# Surrogate-model predictions for possibly hypothetical materials (not first-principles results)

NaBa2Sr2SiS4 in P-4 by ML-r2SCAN+rVV10 and r2SCAN -> largest thin-film piezoelectric coefficient e31,f 0.238 C/m2
ZnCrS2 in R3m by ML-r2SCAN and PBEsol+U -> largest thin-film piezoelectric coefficient e31,f 0.44 C/m2
ordered Cd0.2Mg0.8O in I-4m2 by ML-DFT (r2SCAN) -> largest thin-film piezoelectric coefficient e31,f 0.93 C/m2
Au2MgSiSe4 in I-42m by ML-DFT (r2SCAN) -> largest thin-film piezoelectric coefficient e31,f 0.338 C/m2
YGeSbO6 in P42nm by ML-r2SCAN+U and HSE06 -> largest thin-film piezoelectric coefficient e31,f 0.55 C/m2
Ba2InBi3Se6S2 in I4mm by ML-DFT (r2SCAN) -> largest thin-film piezoelectric coefficient e31,f 0.39 C/m2
MgLa2SnO6 in R3 by ML-DFT (r2SCAN) -> largest thin-film piezoelectric coefficient e31,f 0.93 C/m2
SrLaCrMoO6 in Pc by ML-r2SCAN+U and HSE06 -> largest thin-film piezoelectric coefficient e31,f 0.242 C/m2
Na3Bi(CO3)3 in Ama2 by ML-r2SCAN and HSE06 -> largest thin-film piezoelectric coefficient e31,f 0.43 C/m2
CsCN7 in P212121 by ML-DFT (r2SCAN) -> largest thin-film piezoelectric coefficient e31,f 0.068 C/m2
InAl2Sb3 in Cc by ML-r2SCAN+rVV10 and r2SCAN -> largest thin-film piezoelectric coefficient e31,f 0.086 C/m2
potassium tetrachlorozincate (K2ZnCl4) in P2_1 by ML-r2SCAN+rVV10 and r2SCAN -> largest thin-film piezoelectric coefficient e31,f 0.254 C/m2